Surrogate-model predictions

compound, method, remark, work of separation W_sep [J/m2]
cubic Laves phase MgCu2(100) deposited on hexagonal vanadium aluminum carbide (0001), surrogate r2SCAN+rVV10, -, 3.7
cubic YbHg(111) deposited on orthorhombic CaTi2O4(010), surrogate r2SCAN+rVV10, -, 1.8
I4/mcm V5Si3(110) on Pa-3 MgSe2(110), surrogate r2SCAN+rVV10, this method failed a lab check: work of separation, 2.8
hexagonal Ti2GaC(0001) deposited on hexagonal SrIn2P2(0001), surrogate r2SCAN+rVV10, this method failed a lab check: work of separation, 3.1
tantalum nitride (10-10) (P-62m) deposited on rhombohedral manganese titanate (0001), surrogate r2SCAN+rVV10, this method failed a lab check: work of separation, 2.7
P63mc CdS(0001)A on R-3m RbErS2(0001), surrogate r2SCAN+rVV10, -, 0.3
cubic PdCu3(100) deposited on zinc-blende boron nitride (100), surrogate r2SCAN+rVV10, this method failed a lab check: work of separation, 2.5
tetragonal V3B2(100) deposited on tetragonal dihafnium silicide (211), surrogate r2SCAN+rVV10, -, 4.6
cubic KHgF3(110) deposited on rhombohedral zinc metastannate (11-20), surrogate r2SCAN+rVV10, -, 1.4
triclinic HZO(001) [baddeleyite (001)] deposited on polar orthorhombic zirconia(100), surrogate r2SCAN+rVV10, -, 3.5
Pnma NiGe(101) on P63/mmc Ru2B3(10-10), surrogate r2SCAN+rVV10, -, 3.5
cerium(001) deposited on tin dioxide (100), surrogate r2SCAN+rVV10, this method failed a lab check: a work of adhesion's change between two substrates, 5.2
Fm-3m Yb(111) on Pmn21 TaIrTe4(001), surrogate r2SCAN+rVV10, -, 1.5
Fm-3m Rh(100) on Pnnm CrB4(101), surrogate r2SCAN+rVV10, -, 4.8
MAX-phase Ti2GaN(0001) deposited on hexagonal dysprosium(10-10), surrogate r2SCAN+rVV10, -, 2.9
fluorite-type PtIn2(110) deposited on tetragonal boron phosphate (100), surrogate r2SCAN+rVV10, this method failed a lab check: work of separation, 0.4